Predictions of a model fitted to DFT for possibly hypothetical materials (not first-principles results):

diplatinum silicide in contact with 4H-SiC (0001̄); ML-r²SCAN with HSE06 band edges (remark: this method failed a lab check); electron barrier 1.18 eV
ScNi in contact with AlGaN₂ (0001); ML-r²SCAN with HSE06 band edges (remark: this method failed a lab check); electron barrier 1.06 eV